| formula | space group | functional | remark | result |
|---|---|---|---|---|
| CdGaO4 | C2221 | ML-HSEsol | without LO-TO splitting | highest phonon wavenumber at q = 0 (without LO–TO splitting) 1103 cm^-1 |
| Zn0.5Cd0.5Se/In0.625Ga0.375As0.625Sb0.375 on InP(001) | - | ML-HSE06 + SOC | this method failed a lab check | valence band offset of Zn0.5Cd0.5Se with respect to In0.625Ga0.375As0.625Sb0.375 -1.35 eV |